A fitted model's guesses for possibly hypothetical materials

Ba₂Sr₃ZnS₆ (Pnma) | ML-HSE06 | estimated E_gap: 3.2 eV
Cs2InBr5 (I4mm) | ML-HSE06 | estimated E_gap: 3.6 eV
KTa2NbAg2Te9 (P1) | ML-G0W0 with spin-orbit coupling | estimated E_gap: 1.1 eV
NiZr4(AsO4)6 (Cmc21) | ML-HSE06 | estimated E_gap: 5.1 eV
Li₃Si₃N₅ (P1̄) | ML-HSE06 | estimated E_gap: 5.3 eV
Cu₄SnGe₃F₂₄ (P1̄) | ML-HSE06 | estimated E_gap: 4.8 eV
Ti4Ni9Te17S (C2/m) | ML-HSE06 | estimated E_gap: 0.0 eV
Rb₄UAl₂AgTe₈ (P1̄) | ML-HSE06+D3 | estimated E_gap: 1.4 eV
SrPdO₂ (Cmme) | ML-HSE06 | estimated E_gap: 2.4 eV
Nd₄Sm₂O₉ (C2/m) | ML-HSE06 (remark: 4f levels left out) | estimated E_gap: 5.1 eV
K₂MgCd₃Al₂Se₈ (P1) | ML-HSE06 | estimated E_gap: 2.8 eV
Sr₂CrPoO₆ (Fm3̄m) | ML-HSE06 | estimated E_gap: 0.7 eV
Sr₂Ca₄Br₉Cl₃ (P1̄) | ML-HSE06 | estimated E_gap: 5.9 eV
GaSbSiO₆ (P4₂nm) | ML-HSE06 | estimated E_gap: 4.2 eV
K₄W₂O₃(O₂)₂ (C2) | ML-HSE06 | estimated E_gap: 1.8 eV
BaZn2(AsO4)2 (P21) | ML-HSE06 | estimated E_gap: 5.1 eV
Mg8Cu5O16 (Pmmm) | ML-HSE06 | estimated E_gap: 0.7 eV
NaAg₃TiSe₄ (P4̄3m) | ML-HSE06 | estimated E_gap: 2.2 eV
Cs2LiAlBi2 (Ibam) | ML-HSE06 | estimated E_gap: 1.2 eV
Li₂Sr₂GaAlN₄ (P2₁) | ML-HSE06 | estimated E_gap: 3.5 eV
Os2TiAl (Fm-3m) | ML-HSE06 | estimated E_gap: 0.0 eV
Be₁₆O₁₅Te (Cm) | ML-G0W0 with spin-orbit coupling | estimated E_gap: 6.4 eV
ZnAlAsS (Pca2₁) | ML-HSE06 | estimated E_gap: 2.8 eV
Mg₂VSnF₉ (C2/c) | ML-HSE06 | estimated E_gap: 3.4 eV
NiFeTi₂O₆ (P1) | ML-HSE06 | estimated E_gap: 2.4 eV
Sb2Te3 (Pnma) | ML-HSE06 | estimated E_gap: 0.7 eV
Sr₃Zn₃AsNF₆ (C2/m) | ML-HSE06 | estimated E_gap: 2.1 eV
CsAlSn₄S₁₀ (P1̄) | ML-HSE06 | estimated E_gap: 2.4 eV
K₂GaAlO₄ (Pbca) | ML-HSE06 | estimated E_gap: 5.3 eV
Rb₉SrMo₅TcO₂₄ (P1) | ML-HSE06 | estimated E_gap: 4.1 eV
Ca₂MgSbN (P4/mmm) | ML-HSE06 | estimated E_gap: 0.0 eV
NbV₂Al (C2/m) | ML-HSE06 | estimated E_gap: 0.0 eV